Neural-network predictions for real and hypothetical materials (not calculations).

Li2Pd2Mo (R-3m), (0001) surface
functional: ML-RPBE
RPBE ΔE_ads(*S): -1.72 eV

Au3Sc3Si2Sn(01-12) surface (P3m1)
functional: ML-r2SCAN
surface energy γ: 1.34 J m⁻²